ML estimates:

Calculations on the Au (001)–litharge-type SnO (001) interface with ML-r2SCAN+rVV10 with HSE06 band edges yield an n-type Schottky barrier of -0.3 eV. Calculations on monoclinic BaCoF7Ni (No. 9) with ML-HSE06 yield an electronic dielectric constant of 2.6. With ML-r2SCAN, we obtain for triclinic Co7Fe8Rh2Ta2 (No. 1) an ωp of 3.1 eV. With ML-r2SCAN, we obtain for tetragonal Al2Pd2Y (No. 129) a rigidity modulus of 22 GPa. With ML-r2SCAN with HSE06's shift, we obtain for glassy Sb32As15P12Se41 (remark: a learned potential made the glass; this method failed a lab check) an estimated Tauc bandgap Eg of 0.9 eV. Calculations on tetragonal Ac5NaS8 (No. 82) with ML-r2SCAN+rVV10 yield a hole mass of 1.4 mₑ. Calculations on a (0001) slab of hexagonal Pd3W (No. 194) with ML-RPBE yield a RPBE adsorption energy of CO of -1.2 eV. Calculations on MgCdZn2Se4 (I-42m) with ML-r2SCAN and r2SCAN+rVV10 yield a low-frequency dielectric constant of 9. With ML-r2SCAN, we obtain for a LaGe/ZnO (10-10) stack an areal energy density of the interface of -2.8 J m⁻². Calculations on the β-AlGaO3/β-Al1.5Ga0.5O3 heterojunction (substrate: β-Ga2O3(010)) with an ML model of a dielectric-dependent hybrid + SOC (remark: this method failed a lab check) yield a valence band offset ΔEv (positive if lower in β-Al1.5Ga0.5O3) of 0.1 eV. With ML-r2SCAN+rVV10 with HSE06 band edges, we obtain for a Fm-3m BaTe (100)/P-43m Cu3VS4 (110) junction a valence band offset ΔEv (positive if lower in Cu3VS4) of 0.3 eV. With ML-r2SCAN+rVV10, we obtain for a (100) slab of orthorhombic Cu2NbRbTe4 (No. 40) a surface energy σ of 0.3 J m⁻². With ML-r2SCAN, we obtain for SrCoZnAl3 (P-6m2) an intrinsic resistivity at 300 K of 30 micro-ohm cm. With ML-r2SCAN with HSE06 band edges, we obtain for H at an interstitial site (H_i) in orthorhombic O5Sn2Zn (No. 63) (remark: further charges may be stable) a (+1/0) defect level above the top of the valence band of 2.7 eV. Calculations on rhombohedral La3ScSe6 (No. 148) with ML-r2SCAN yield an ion-clamped dielectric constant (r²SCAN) of 6.3. Calculations on Rb2TiO(P2O7) (Pnma) with ML-r2SCAN yield a hole mass of 11 mₑ.